Machine-learning estimates, not calculations

Calculations on cubic LaS(100) on a L12 VIr3(100) substrate with estimated r2SCAN+rVV10 yield a work of separation (WoS) of 2.68 J/m^2. With estimated r2SCAN+rVV10, we obtain for perovskite LaRhO3(110) on a monoclinic ScAl3N4(010) [wurtzite (11-20)] substrate a work of separation (WoS) of 2.12 J/m^2.